Learned estimates of DFT results

Compound & Symmetry & Functional & Estimated E$_{g}$^dir [eV] \\
\hline
monoclinic TlInF$_{6}$ & P2$_{1}$/m & ML-DFT (r2SCAN) & 3.00 \\